Machine-learning estimates for known or invented materials

ML-r2SCAN + spin-orbit coupling run on NbCu4Sb3Te6S2 [R-3m, no. 166] finished: magnitude of the conduction-band spin splitting = 0 meV
ML-r2SCAN + spin-orbit coupling run on SbBrF2 [P2_1/c, no. 14] finished: magnitude of the conduction-band spin splitting = 0 meV
ML-r2SCAN + spin-orbit coupling run on K2AuI5 [I4mm] finished: magnitude of the conduction-band spin splitting = 2 meV
ML-r2SCAN + spin-orbit coupling run on Cs3GaP2 [P4_2/mmc, no. 131] finished: magnitude of the conduction-band spin splitting = 0 meV